Cu3Au(111) in contact with NbO(110) | ML-r2SCAN+rVV10 (remark: this method failed a lab check) | work of separation (WoS) 2.61 J/m²
Ir(111) in contact with TaC(001) | ML-r2SCAN+rVV10 (remark: this method failed a lab check) | work of separation (WoS) 3.79 J/m²
La(111) on AlN(10−10) (wurtzite structure) | ML-r2SCAN+rVV10 (remark: this method failed a lab check) | work of separation (WoS) 2.29 J/m²
Ag(111) in contact with CoSi(110) | ML-r2SCAN+rVV10 (remark: this method failed a lab check) | work of separation (WoS) 2.14 J/m²
Pb(001) on Si3N4(10−10) (β-silicon nitride structure) | ML-r2SCAN+rVV10 (remark: this method failed a lab check) | work of separation (WoS) 1.08 J/m²
Au(111) in contact with ThO2(110) | ML-r2SCAN+rVV10 (remark: this method failed a lab check) | work of separation (WoS) 0.81 J/m²
Al3Sc(111) in contact with Li3PO4(010) | ML-r2SCAN+rVV10 (remark: this method failed a lab check) | work of separation (WoS) 0.52 J/m²
Al(111) in contact with Pd2Si(11−21) | ML-r2SCAN+rVV10 (remark: this method failed a lab check) | work of separation (WoS) 2.58 J/m²
NiAl(110) on La2SiO5(−101) (X1 oxyorthosilicate structure) | ML-r2SCAN+rVV10 (remark: this method failed a lab check) | work of separation (WoS) 1.05 J/m²
Sn(100) in contact with Ni2Si(210) | ML-r2SCAN+rVV10 (remark: this method failed a lab check) | work of separation (WoS) 1.99 J/m²
Al(111) on LaPO4(010) (monazite structure) | ML-r2SCAN+rVV10 (remark: this method failed a lab check) | work of separation (WoS) 0.50 J/m²
Pb(001) on SiO2(111) (α-cristobalite structure) | ML-r2SCAN+rVV10 (remark: this method failed a lab check) | work of separation (WoS) 0.37 J/m²
Pb(111) in contact with MoC(10−11) | ML-r2SCAN+rVV10 (remark: this method failed a lab check) | work of separation (WoS) 1.82 J/m²
CoAl(110) in contact with KTaO3(110) | ML-r2SCAN+rVV10 (remark: this method failed a lab check) | work of separation (WoS) 1.14 J/m²
TiN(001) on BaWO4(001) (scheelite structure) | ML-r2SCAN+rVV10 (remark: this method failed a lab check) | work of separation (WoS) 0.73 J/m²
Mo(110) on WC-ended W2C(110) (ζ-Fe2N structure) | ML-r2SCAN+rVV10 (remark: this method failed a lab check) | work of separation (WoS) 5.04 J/m²
Au(001) in contact with MgGa2O4(001) | ML-r2SCAN+rVV10 (remark: this method failed a lab check) | work of separation (WoS) 0.78 J/m²
Pb(001) in contact with ReO3(110) | ML-r2SCAN+rVV10 (remark: this method failed a lab check) | work of separation (WoS) 0.62 J/m²
Bi(0001) in contact with TiAl-terminated Ti3AlC(001) | ML-r2SCAN+rVV10 (remark: this method failed a lab check) | work of separation (WoS) 1.25 J/m²
Nb(110) in contact with Pt2Si(100) | ML-r2SCAN+rVV10 (remark: this method failed a lab check) | work of separation (WoS) 4.21 J/m²
Co(0001) in contact with N-terminated Ta2N(−12−11) | ML-r2SCAN+rVV10 (remark: this method failed a lab check) | work of separation (WoS) 3.65 J/m²
Ir(111) in contact with W-terminated W2B(001) | ML-r2SCAN+rVV10 (remark: this method failed a lab check) | work of separation (WoS) 6.35 J/m²
Os(0001) on Nb-ended Nb2AlC(0001) (211 MAX structure) | ML-r2SCAN+rVV10 (remark: this method failed a lab check) | work of separation (WoS) 6.16 J/m²
NiAl(110) on BaSO4(100) (baryte structure) | ML-r2SCAN+rVV10 (remark: this method failed a lab check) | work of separation (WoS) 0.49 J/m²
Re(0001) on SiO2(001) (α-cristobalite structure) | ML-r2SCAN+rVV10 (remark: this method failed a lab check) | work of separation (WoS) 2.30 J/m²
NiAl(110) in contact with SrSnO3(001) | ML-r2SCAN+rVV10 (remark: this method failed a lab check) | work of separation (WoS) 2.04 J/m²
Cr(110) in contact with PtCoO2(01−12) | ML-r2SCAN+rVV10 (remark: this method failed a lab check) | work of separation (WoS) 3.60 J/m²
Au(111) on NiSi(210) (MnP structure) | ML-r2SCAN+rVV10 (remark: this method failed a lab check) | work of separation (WoS) 2.53 J/m²
Hf(0001) in contact with AlF3(01−12) | ML-r2SCAN+rVV10 (remark: this method failed a lab check) | work of separation (WoS) 1.25 J/m²
Sb(0001) in contact with LiNbO3(11−20) | ML-r2SCAN+rVV10 (remark: this method failed a lab check) | work of separation (WoS) 0.31 J/m²
Pd(001) in contact with Ta-terminated tungsten carbide-type TaN(10−11) | ML-r2SCAN+rVV10 (remark: this method failed a lab check) | work of separation (WoS) 5.10 J/m²
Ag(111) in contact with CoSi2(111) | ML-r2SCAN+rVV10 (remark: this method failed a lab check) | work of separation (WoS) 2.40 J/m²